Ir3Ge4 in C2/m by ML-r2SCAN meta-GGA => elastic stiffness constant C12 121 GPa
AgIrLa2C in P4/mmm by ML-r2SCAN meta-GGA => elastic stiffness constant C12 36 GPa
NiLaO3 in P-62c by ML-r2SCAN meta-GGA => elastic stiffness constant C12 121 GPa
PtSc8 in I4/mmm by ML-r2SCAN meta-GGA => elastic stiffness constant C12 34 GPa